Surrogate-model predictions

[surrogate HSE06] B4 zinc(II) oxide, oxygen-site vacancy adjacent to zinc-site barium (V(O)–Ba(Zn)): complex binding energy (positive = bound) for neutral pair from neutral constituents = 0.57 eV
[surrogate HSE06] zircon (ZrSiO4), interstitial cobalt atom adjacent to oxygen-site iodine (Co(i)–I(O)): complex binding energy (positive = bound) for neutral pair from neutral constituents = 1.32 eV
[estimated HSE06] diamond-cubic silicon, C(i) migration, doubly negative: migration barrier = 0.74 eV
[estimated HSE06] zinc-blende cadmium telluride, diffusion of the Sn(Cd)-V(Cd) complex, doubly negative: migration barrier = 1.41 eV
[surrogate HSE06] diamond-cubic germanium, Br(i) migration, singly negative: migration barrier = 1.24 eV
[estimated HSE06] m-hafnium dioxide, interstitial nitrogen atom adjacent to an interstitial manganese atom (N(i)–Mn(i)): complex binding energy (positive = bound) for Mn(i) (q = +2) + N(i) (q = -1) -> (Mn(i)-N(i)) (q = +1) = 1.55 eV
[ML-HSE06] alpha-aluminium oxide, oxygen-site vacancy adjacent to aluminum-site tin (V(O)–Sn(Al)) (remark: shallow levels aren't counted): acceptor ionization energy (0/-1) = 6.2 eV
[ML-predicted HSE06] alpha-gallium(III) nitride, gallium-site strontium adjacent to nitrogen-site carbon (Sr(Ga)–C(N)): complex binding energy (positive = bound) for C(N) (q = +3) + Sr(Ga) (q = +1) -> (C(N)-Sr(Ga)) (q = +4) = 3.05 eV